Estimated by a model fitted to DFT

| Formula | Symmetry | Case | Theory | Remark | Result |
|---|---|---|---|---|---|
| HfO2 | Pca21 | interstitial F atom and Zr at a site normally held by Hf side by side | ML-predicted HSE06 | shallow levels aren't counted | +1/0 level, VBM-referenced 0.68 eV |
| 4H-SiC | - | As on Si's site next to Re on Si's site | estimated HSE06 | shallow levels aren't counted | position of the +1/0 level above the VBM 2.22 eV |
| sapphire (Al2O3) | - | Na at an Al site paired with a Sc_Al substitution | ML-estimated HSE06 | shallow levels aren't counted | 0/-1 thermodynamic level (from VBM) 1.32 eV |
| wurtzite GaN | - | Mn on the Ga site paired with an extra, interstitial Ni atom | ML-estimated HSE06 | shallow levels aren't counted | transition level above valence band (+2/+1) 0.52 eV |